# Estimates from a network trained on simulations (not calculations)

amorphous (Y₂O₃)₀.₉₃(K₂O)₀.₀₇
functional: ML-r²SCAN
remark: a learned potential made the glass
static dielectric constant ε0: 17.2

amorphous (SrO)₀.₄₄₂(SiO₂)₀.₃₉₅(Al₂O₃)₀.₀₉₉(B₂O₃)₀.₀₆₄
functional: ML-r²SCAN
remark: a learned potential made the glass
static dielectric constant ε0: 8.3

amorphous Al76Si24 oxynitride with 22% N
functional: ML-r²SCAN
remark: a learned potential made the glass
static dielectric constant ε0: 8.3

amorphous (SiO₂)₀.₄₂₂(ZrO₂)₀.₃₃₅(Ta₂O₅)₀.₁₄₉(La₂O₃)₀.₀₉₃
functional: ML-r²SCAN
remark: a learned potential made the glass
static dielectric constant ε0: 14.0